Surrogate-model predictions

formula	functional	work of separation W_sep [J/m²]
Pd₃S(110)/Ra(110) stack	ML-estimated r²SCAN+rVV10	2.5
Pnma YScO3(001) on Pnma SrSnO3(001)	ML-estimated r²SCAN+rVV10	3.3
CoGa(110)/TiW(100) [bcc (100)] stack	ML-estimated r²SCAN+rVV10	3.8
K(100)/FeNi₃(100) stack	ML-estimated r²SCAN+rVV10	1.1
TiSe(10-10)/FeNi(001) stack	ML-estimated r²SCAN+rVV10	2.8
F-43m ZnTe(100) on F-43m InP(110)	ML-estimated r²SCAN+rVV10	0.7
cubic CdSe(110)/PbS(100) stack	ML-estimated r²SCAN+rVV10	0.5
P-4m2 CdZnTe2(100) [zincblende (110)] on F-43m LuNiSb(110)	ML-estimated r²SCAN+rVV10	1.7